Surrogate-model predictions

Compound & Symmetry & Case & Theory & Energy barrier for diffusion (excluding formation) [eV] \\
\hline
HfO2 & Pca21 & interstitial iron diffusion, polar orthorhombic, charge +3 & ML-predicted HSE06 & 2.95 \\